* largely disordered MgNi gate on HfO2, with 4.5 interfacial O atoms per nm²: ML-r2SCAN (remark: a learned potential made the glass) ideal work of separation with unrelaxed surfaces 3.9 J m⁻²